elemental manganese (Pm3̄n, no. 223) by ML-r2SCAN meta-GGA → K 74 GPa
CaLaIn₂ (Cm, no. 8) by ML-r2SCAN meta-GGA → K 42 GPa